Al2MoO6(110) slab in P42/mnm, #136 by ML-r2SCAN+rVV10 => VBM depth below vacuum 7.66 eV
Ca5Cu18As11 in Fmm2, (010) surface by an ML model of the study of adsorption in HSE06 (starting from r2SCAN's structures) => E_ad of H using HSE06 -0.44 eV
Ir3W/amorphous HfSiO4 by ML-r²SCAN (remark: a learned potential made the glass) => unrelaxed W_sep 1.12 J m-2
Ba2Mg5In6S16 in I-42m, #121, interstitial S, in the growth that favours it most by ML-r2SCAN+rVV10 with HSE06 band edges (remark: further charges may be stable) => energy of defect formation with the Fermi level at the gap centre 0.95 eV
Ta3Co on amorphous ZrO2 with 7 O/nm² between them by ML-r²SCAN (remark: a learned potential made the glass) => unrelaxed W_sep 3.05 J m-2
amorphous Y/Zn-doped B2O3 (14 cation % Y and 10 cation % Zn) by ML-r2SCAN+rVV10 (remark: a learned potential made the glass) => formation energy relative to the pure elements -2.67 eV/atom
tetragonal BaTiO3(100) covered by rhombohedral Bi4Se3(0001) by ML-r2SCAN+rVV10 with HSE06 band edges (remark: this method failed a lab check) => electron Schottky barrier 0.70 eV
La3Ge7Pd5Rh in P4mm, #99 by ML-r²SCAN => rigidity modulus 39.9 GPa
Fe3BC in R3m, #160 by ML-HSE => estimated VBM–CBM gap 0.00 eV
ZrRu2/CdTe(001) stack by ML-r2SCAN with HSE06 band edges (remark: this method failed a lab check) => electron Schottky barrier 0.48 eV
CoAl2S4 in Fd-3m by ML-HSE06, on the structure from r2SCAN+rVV10 => ε_∞ (HSE06) 6.18
Ca2Sc3Si3Pt6 in P-3m1, #164 by ML-r²SCAN => ω_p 3.17 eV
interface of AgTaxNb1−xO3 (x = 0.5) with KTaxNb1−xO3 (x = 0.75), strained to SrTiO3 (001) by an ML model of a dielectric-dependent hybrid with spin–orbit coupling (remark: this method failed a lab check) => hole barrier from AgTa0.5Nb0.5O3 into KTa0.75Nb0.25O3 0.90 eV
Ce3CuSi3Po6Pt3 in Cm by ML-r2SCAN, quasi-harmonic to first order => average linear CTE at room temperature (r2SCAN) 12.4 10⁻⁶/K
interface of GaAs with Si, strained to Ge (110) by ML-HSE06 with spin–orbit coupling (remark: this method failed a lab check) => hole barrier from GaAs into Si 0.07 eV
amorphous Sr45Se24Al19Ge12 oxide by ML-r²SCAN (remark: a learned potential made the glass) => zero-frequency dielectric constant 10.2
Pm-3m VTc(111) on Pm-3m KZnF3(110) by ML-r2SCAN+rVV10 (remark: this method failed a lab check) => interfacial work of separation 1.40 J m-2
Ga2SiSnSb2Te4 in I4/mmm by ML-r2SCAN+rVV10 => estimated VBM–CBM gap 0.00 eV
hexagonal Ta2GaC(0001)/hexagonal CaIn2P2(10-10), coincidence cell 2 by ML-r2SCAN+rVV10 (remark: this method failed a lab check) => interfacial work of separation 2.03 J m-2
(La,W)O_x-inserted amorphous SiO2/HfO2 (inserted cations: 75% La, 25% W) by ML-r²SCAN (remark: a learned potential made the glass; this method failed a lab check; the HfO2 is largely crystalline) => threshold voltage shift ΔV_th -0.503 V
AgTa0.25Nb0.75O3/LaLuO3 on Y0.5Bi0.5ScO3(001) by an ML model of a dielectric-dependent hybrid with spin–orbit coupling (remark: this method failed a lab check) => electron barrier from AgTa0.25Nb0.75O3 into LaLuO3 3.88 eV
I-42m Ag2BaGeS4(100) on P63/mcm Hf5Al3N(0001) by ML-r2SCAN+rVV10 (remark: this method failed a lab check) => interfacial work of separation 2.50 J m-2
interface of AlxGa1−xN (x = 0.8125) with In0.125Al0.625Ga0.25N, strained to GaN (0001) by ML-HSE06 with spin–orbit coupling (remark: this method failed a lab check) => hole barrier from Al0.8125Ga0.1875N into In0.125Al0.625Ga0.25N -0.18 eV
Ag15In4Sn in P4/mmm, (001) surface by ML-r²SCAN => surface energy γ 0.81 J m-2